Machine-learning estimates, not calculations

With ML-predicted HSE, we obtain for interstitial F (F_{i}) diffusion in α-quartz silicon dioxide (+1 charge state) a migration barrier of 1.63 eV.
Calculations on Co migration by the interstitial mechanism in AlN (P63mc) (wurtzite, charge +2) with surrogate r²SCAN yield a migration barrier of 1.65 eV.
Calculations on Mn on Zn's site next to O on Se's site in zinc-blende ZnSe (F-43m) with ML-estimated HSE (remark: shallow levels aren't counted) yield a (0/-) defect level above the top of the valence band of 1.86 eV.
With estimated HSE, we obtain for a pair made of a Ti-on-Hf substitution and a Ta-on-Hf substitution (Ti_{Hf}–Ta_{Hf}) in ferroelectric orthorhombic hafnium dioxide (remark: shallow levels aren't counted) a (6-/7-) defect level below the bottom of the conduction band of 0.03 eV.
With estimated HSE, we obtain for a pair made of a Cl interstitial and a Ga-on-Al substitution (Cl_{i}–Ga_{Al}) in alpha-aluminium oxide a binding energy for neutral pair from neutral constituents (positive if bound) of 0.21 eV.
With ML-HSE, we obtain for a pair made of a Zn-on-C substitution and an Al-on-Si substitution (Zn_{C}–Al_{Si}) in 3C-carborundum a binding energy for neutral pair from neutral constituents (positive if bound) of 1.54 eV.
With ML-predicted r²SCAN, we obtain for vacancy-assisted diffusion of substitutional Zn on Zr sites in monoclinic zirconium oxide (-4 charge state) a migration barrier of 2.63 eV.
With ML-predicted r²SCAN, we obtain for vacancy-assisted diffusion of substitutional Nb on Ga sites in β-gallia (-3 charge state) a migration barrier of 2.49 eV.
With ML-estimated HSE, we obtain for a pair made of a La-on-Ga substitution and a Ca-on-Ga substitution (La_{Ga}–Ca_{Ga}) in zinc-blende gallium(III) arsenide (remark: shallow levels aren't counted) a (0/-) defect level above the top of the valence band of 0.11 eV.
With estimated HSE, we obtain for a pair made of an O interstitial and a Fe interstitial (O_{i}–Fe_{i}) in diamond cubic elemental silicon (Fd-3m) a binding energy for neutral pair from neutral constituents (positive if bound) of 0.43 eV.
With surrogate HSE, we obtain for C on Ga's site next to F on N's site in wurtzite GaN (P63mc) a binding energy for C_{Ga}^+ + F_{N}^0 -> (C_{Ga}–F_{N})^+ (positive if bound) of 2.09 eV.
Calculations on interstitial N (N_{i}) diffusion in bixbyite indium sesquioxide (-1 charge state) with ML-estimated HSE yield a migration barrier of 1.88 eV.